Within ML-r2SCAN meta-GGA, a ScCu2Ga/6H-SiC(000-1) Schottky contact is found to have an interface energy per unit area of 1.17 J m-2. Within ML-r2SCAN+rVV10, amorphous As29S51Te20 (remark: a learned potential made the glass) is found to have a density of 3.74 g/cm3. PrIn24Te3S2 (Ima2) was studied in ML-r2SCAN+rVV10 (remark: 4f levels left out), where its predicted energy band gap equals 0.00 eV. Within ML-HSE06 on a learned potential's paths, Zn hopping between interstitial positions in zinc titanium nitride (ZnTiN2) (Pna21, No. 33) (ion charge: 2, path: the easiest) is found to have a diffusion barrier of 0.32 eV. Within ML-r2SCAN meta-GGA, O9P3Rh (Cc, No. 9) is found to have a predicted energy band gap of 2.33 eV. Within ML-r2SCAN meta-GGA, Pt and Co on each other's sites in Co2Pt3 (I4/mmm) (charge: 0) is found to have a defect formation energy E_form of a closely spaced antisite pair of 0.55 eV. NaAg2TaSe4 (P1) was studied in ML-HSE06 hybrid DFT, where its predicted energy band gap equals 2.24 eV. Within ML-r2SCAN+rVV10, the (110) surface of KSnBr3 (Pm-3m) is found to have an ionisation energy of 5.14 eV. a LaPb3/4H-SiC(0001) Schottky contact was studied in ML-r2SCAN with HSE06 band edges (remark: this method failed a lab check), where its n-type Schottky barrier height equals 1.37 eV. The (001) face of Ho(CH3ON)2(HCO2)3 (C2, No. 5) was studied in ML-r2SCAN meta-GGA, where its specific surface energy equals 0.32 J m-2. a GaN channel with an a-Nd0.6Zr0.4O1.7 dielectric was studied in ML-r2SCAN with hybrid band edges (remark: a learned potential made the glass; this method failed a lab check; 4f levels left out), where its CBO (Nd0.6Zr0.4O1.7 relative to GaN) equals 1.56 eV. (SiO2)0.88(SrO)0.12 glass was studied in ML-r2SCAN meta-GGA (remark: a learned potential made the glass), where its predicted bandgap with tail states equals 4.45 eV.